Machine-learning estimates, not calculations

According to estimated r2SCAN+rVV10, the YSi2(103) [I41/amd]/PbTe(111) [Fm-3m] interface (remark: this method failed a lab check: work of separation) has a work of separation of 0.5 J/m².
At the estimated r2SCAN+rVV10 level, the Bi12SiO20(110) [I23]/AgSbF6(110) [Ia-3] interface shows a work of separation of 0.6 J/m².
At the estimated r2SCAN+rVV10 level, a Sr(111) coating on La2O3(0001) (remark: this method failed a lab check: a work of adhesion's change between two substrates) shows a work of separation of 0.7 J/m².
According to estimated r2SCAN+rVV10, the TiAlN2(110) [P4/mmm] [rock salt (100)]/YbHg(100) [Pm-3m] interface has a work of separation of 1.3 J/m².